Approximate values from a learned model for materials that may not exist (not first-principles results):

ML-r2SCAN+rVV10 gives cubic PaTe (Fm-3m) a vt of 1.78 km/s.
ML-r2SCAN meta-GGA predicts that BaAg2F11 (I4/mcm) has a vt of 1.88 km/s.
ML-r2SCAN meta-GGA predicts that Li2CaThS4 (P2/m) has a vt of 2.64 km/s.
ML-r2SCAN meta-GGA gives monoclinic Sc3Cu2Ca4 (C2/m) a vt of 2.40 km/s.
ML-r2SCAN+rVV10 predicts that trigonal Sr2Bi2S5 (P-3m1) has a vt of 2.16 km/s.
ML-r2SCAN meta-GGA predicts that monoclinic PdLi(SeO3)2 (C2/m) has a vt of 1.97 km/s.
ML-r2SCAN+rVV10 gives tetragonal CaMnIn4Se8 (P-4) a vt of 1.46 km/s.
ML-r2SCAN meta-GGA gives tetragonal YPdIrIn (I4/mmm) a vt of 2.07 km/s.
ML-r2SCAN meta-GGA predicts that tetragonal Sr8Sc12Ru25Pt5 (P4/mmm) has a vt of 2.34 km/s.
ML-r2SCAN+U predicts that monoclinic CaTb2V2O7 (C2/m) has a vt of 3.54 km/s.
ML-r2SCAN meta-GGA gives monoclinic Ba5MoP6O23 (P2_1/c) a vt of 2.53 km/s.
ML-r2SCAN meta-GGA gives tetragonal YPd9Si2 (I4_1/amd) a vt of 2.36 km/s.
ML-r2SCAN meta-GGA gives rhombohedral ScAg3 (R-3m) a vt of 1.83 km/s.
ML-r2SCAN meta-GGA gives CaLa4Au5 (P4/mmm) a vt of 1.43 km/s.
ML-r2SCAN meta-GGA gives monoclinic Ba6RhN2 (C2/m) a vt of 1.140 km/s.
ML-r2SCAN meta-GGA gives orthorhombic Y2Mg15Mn4Ga3 (Cmmm) a vt of 3.25 km/s.
ML-r2SCAN meta-GGA gives tetragonal Zr2Pd9Ag (P4/mmm) a vt of 2.45 km/s.
ML-r2SCAN meta-GGA gives Y2Al11InPdW4 (I4mm) a vt of 3.30 km/s.
ML-r2SCAN meta-GGA gives tetragonal Y4Cr3Ga (P4/mmm) a vt of 2.66 km/s.
ML-r2SCAN meta-GGA gives tetragonal GaIrO4 (I4_1md) a vt of 3.44 km/s.
ML-r2SCAN meta-GGA predicts that rhombohedral Ba3Cu2Ag (R-3c) has a vt of 1.36 km/s.
ML-r2SCAN meta-GGA predicts that tetragonal Sc4HfIr3 (P4/mmm) has a vt of 2.28 km/s.
ML-r2SCAN+rVV10 predicts that orthorhombic ScYTe6 (Amm2) has a vt of 1.92 km/s.
ML-r2SCAN meta-GGA predicts that rhombohedral Ba2CaMg3F12 (R-3m) has a vt of 2.73 km/s.
ML-r2SCAN meta-GGA predicts that tetragonal SrCo2P2 (I4/mmm) has a vt of 3.22 km/s.
ML-r2SCAN+rVV10 gives Sc3SbAs2 (Immm) a vt of 3.23 km/s.
ML-r2SCAN+U gives orthorhombic Mg2ZrV2O6 (Pnma) a vt of 4.38 km/s.
ML-r2SCAN meta-GGA gives orthorhombic Sr2Pd3Y3 (Immm) a vt of 1.90 km/s.
ML-r2SCAN+rVV10 predicts that CaNbSi (P4/nmm) has a vt of 3.06 km/s.
ML-r2SCAN+rVV10 gives monoclinic Tl2BiScS4 (P2/m) a vt of 2.02 km/s.
ML-r2SCAN meta-GGA predicts that Mg2Zr6N9 (C2) has a vt of 4.88 km/s.
ML-r2SCAN+rVV10 gives triclinic YAsSe4 (P-1) a vt of 1.58 km/s.